{"compound": "C8H10Cl3AsSn", "space_group": "P-1", "method": "ML-r2SCAN+rVV10 shifted to the HSE06 gap", "energy at which direct absorption first reaches 10 per micrometre [eV]": 4.1}
{"compound": "V4O9", "space_group": "Cmmm", "method": "ML-r2SCAN+U shifted to the HSE06 gap", "energy at which direct absorption first reaches 10 per micrometre [eV]": 2.7}
{"compound": "AuBaCaSb", "space_group": "F-43m", "method": "ML-r2SCAN+rVV10 shifted to the HSE06 gap", "energy at which direct absorption first reaches 10 per micrometre [eV]": 1.1}
{"compound": "CrO6PdTa", "space_group": "P42nm", "method": "ML-r2SCAN+U shifted to the HSE06 gap", "energy at which direct absorption first reaches 10 per micrometre [eV]": 2.6}
{"compound": "Al3CMn3O15Zn4", "space_group": "P63", "method": "ML-r2SCAN+U shifted to the HSE06 gap", "energy at which direct absorption first reaches 10 per micrometre [eV]": 4.2}
{"compound": "AsCClF6NS3", "space_group": "P-1", "method": "ML-r2SCAN+rVV10 shifted to the HSE06 gap", "energy at which direct absorption first reaches 10 per micrometre [eV]": 1.8}
{"compound": "O3SnZn", "space_group": "Cmcm", "method": "ML-r2SCAN shifted to the HSE06 gap", "energy at which direct absorption first reaches 10 per micrometre [eV]": 4.5}
{"compound": "Sr(H2SO4)2(HSO4)2", "space_group": "P-1", "method": "ML-r2SCAN+rVV10 shifted to the HSE06 gap", "energy at which direct absorption first reaches 10 per micrometre [eV]": 9.7}